Machine-learning estimates, not calculations

Task: estimate the ML-r2SCAN+rVV10 result for Mo3Ga (100) (Pm-3n)/YB2 (10-11) (P6/mmm).
Answer: work of separation W_sep 4.22 J m⁻²

Q: What does ML-r2SCAN+rVV10 give for P-3m1 SiTe2(0001) on P3121 Se(10-10) (remark: this method failed a lab check: work of separation)?
A: The work of separation W_sep is 0.24 J m⁻².

Task: estimate the ML-r2SCAN+rVV10 result for WC (10-11) (P-6m2)/PbS (111) (Fm-3m) (remark: this method failed a lab check: work of separation).
Answer: work of separation W_sep 1.94 J m⁻²

Q: What does ML-r2SCAN+rVV10 give for P63/mmc Os(10-10) on Fd-3m ZnGa2O4(100) (remark: this method failed a lab check: work of separation)?
A: The work of separation W_sep is 2.14 J m⁻².

Task: estimate the ML-r2SCAN+rVV10 result for KLaTe2 (10-14) (R-3m)/SrCaGe (100) (Pnma).
Answer: work of separation W_sep 0.64 J m⁻²

Q: What does ML-r2SCAN+rVV10 give for a Li (110)/MgTiO3 (10−14) (ilmenite structure) stack (remark: this method failed a lab check: a work of adhesion's change between two substrates)?
A: The work of separation W_sep is 1.29 J m⁻².

Task: estimate the ML-r2SCAN+rVV10 result for Fm-3m Ni(111) on Immm V3B4(001).
Answer: work of separation W_sep 4.97 J m⁻²

Task: estimate the ML-r2SCAN+rVV10 result for P4/mmm NbIr(100) on P63/mmc Zn(10-10).
Answer: work of separation W_sep 3.72 J m⁻²

Q: What does ML-r2SCAN+rVV10 give for YB12 (111) (Fm-3m)/Ti2GaC (0001) (P63/mmc)?
A: The work of separation W_sep is 8.44 J m⁻².

Q: What does ML-r2SCAN+rVV10 give for Fddd TiSi2(010) on P63mc CdSe(10-10) (remark: this method failed a lab check: work of separation)?
A: The work of separation W_sep is 0.99 J m⁻².

Q: What does ML-r2SCAN+rVV10 give for a Ni (001)/Sn-terminated Zr2SnC (0001) (211 MAX structure) stack (remark: this method has passed no lab check, and failed one on pairs that react)?
A: The work of separation W_sep is 3.73 J m⁻².

Q: What does ML-r2SCAN+rVV10 give for CuGaO2 (11-20) (R-3m)/Si (100) (Fd-3m)?
A: The work of separation W_sep is 1.65 J m⁻².

Q: What does ML-r2SCAN+rVV10 give for TiO2 (100) (P42/mnm)/NdOBr (001) (P4/nmm)?
A: The work of separation W_sep is 0.24 J m⁻².

Task: estimate the ML-r2SCAN+rVV10 result for a Pd (111)/TaN-terminated TaN (0001) (ε-TaN structure) stack (remark: this method has passed no lab check, and failed one on pairs that react).
Answer: work of separation W_sep 2.49 J m⁻²

Task: estimate the ML-r2SCAN+rVV10 result for ZrIr3 (100) (Pm-3m)/AuSn4 (010) (Ccce).
Answer: work of separation W_sep 3.76 J m⁻²

Q: What does ML-r2SCAN+rVV10 give for ZrSe2 (0001) (P-3m1)/PbSe (111) (Fm-3m)?
A: The work of separation W_sep is 0.3 J m⁻².

Q: What does ML-r2SCAN+rVV10 give for AlInN2 (100) (Pmc21) [wurtzite (11-20)]/KMgF3 (100) (Pm-3m)?
A: The work of separation W_sep is 1.44 J m⁻².

Task: estimate the ML-r2SCAN+rVV10 result for NbN (100) (Fm-3m)/YCuO2 (11-22) (P63/mmc) (remark: this method failed a lab check: work of separation).
Answer: work of separation W_sep 1.55 J m⁻²

Q: What does ML-r2SCAN+rVV10 give for Cmcm FeAl6(001) on Fm-3m CoSi2(111)?
A: The work of separation W_sep is 2.82 J m⁻².

Task: estimate the ML-r2SCAN+rVV10 result for Al (111) (Fm-3m)/Ca (110) (Fm-3m).
Answer: work of separation W_sep 1.42 J m⁻²

Task: estimate the ML-r2SCAN+rVV10 result for VNi3 (112) (I4/mmm)/AlP (110) (F-43m) (remark: this method failed a lab check: work of separation).
Answer: work of separation W_sep 2.75 J m⁻²

Task: estimate the ML-r2SCAN+rVV10 result for BaHI (001) (P4/nmm)/ZnSb2O6 (100) (P42/mnm).
Answer: work of separation W_sep 0.61 J m⁻²

Task: estimate the ML-r2SCAN+rVV10 result for ZrRh3 (110) (Pm-3m)/LaSb (100) (Fm-3m).
Answer: work of separation W_sep 2.74 J m⁻²

Task: estimate the ML-r2SCAN+rVV10 result for Co2MnGa (100) (Fm-3m)/Co2FeGa (100) (Fm-3m).
Answer: work of separation W_sep 5.69 J m⁻²

Q: What does ML-r2SCAN+rVV10 give for VN (100) (Fm-3m)/SrTiO3 (100) (Pm-3m) (remark: this method failed a lab check: work of separation)?
A: The work of separation W_sep is 2.33 J m⁻².

Task: estimate the ML-r2SCAN+rVV10 result for FeNi3 (100) (Pm-3m)/TiCoSb (110) (F-43m) (remark: this method failed a lab check: work of separation).
Answer: work of separation W_sep 3.65 J m⁻²

Task: estimate the ML-r2SCAN+rVV10 result for AgMg(110) on VN(110) (rock salt structure) (remark: this method has passed no lab check, and failed one on pairs that react).
Answer: work of separation W_sep 2.27 J m⁻²

Q: What does ML-r2SCAN+rVV10 give for Pm-3m MgAg(110) on P6422 TaSi2(10-10)?
A: The work of separation W_sep is 2.24 J m⁻².

Task: estimate the ML-r2SCAN+rVV10 result for Ba2Nb5O9 (001) (P4/mmm)/TaAs (001) (I41md).
Answer: work of separation W_sep 2.46 J m⁻²

Task: estimate the ML-r2SCAN+rVV10 result for V3S (110) (I-42m)/AuZn (111) (Pm-3m).
Answer: work of separation W_sep 2.31 J m⁻²

Q: What does ML-r2SCAN+rVV10 give for MgTi2O5 (001) (Cmcm)/CaPtO3 (010) (Cmcm)?
A: The work of separation W_sep is 1.2 J m⁻².

Task: estimate the ML-r2SCAN+rVV10 result for Nb5N6 (0001) (P63/mcm)/CoSn (0001) (P6/mmm).
Answer: work of separation W_sep 2.99 J m⁻²